Estimates for ideal, clean interfaces

I4/mcm Ta2B(211) on Pmn21 TaIrTe4(001)
functional: ML-predicted r²SCAN+rVV10
work of separation: 1.42 J/m²